Estimates, from a fitted model

For each compound: ML-estimated conductivity effective mass of electrons [m₀]; ML-estimated volume per atom V₀ [Å^3]
MgCd₂In₆Se₁₂: 0.134 28
CrGaZn₂O₅: 0.467 10.6
VCl: 2.43 18.3
TlBiS₃: 0.366 26
Cr₂CdGeP₆: 1.00 17.3
AlGaCu₃O₆: 3.10 10.2
KCo₃Se₅: 2.18 22
Ca₄Mg₆Sn₅: 0.409 27
SbCl: 0.378 30
Al₂Fe₂.₇₁Co₀.₂₉Si₃: 1.73 12.4
P-62m KSrP: 0.234 31
Pb₀.₈₈Sn₀.₁₂Se: 0.0475 29
Hg₄SI₆: 0.255 36
Pb₀.₆₆Eu₀.₃₄Te: 0.149 34
ZnCr₂Ga₄Te₂Se₈: 1.50 25
bismuth selenochloride: 0.382 27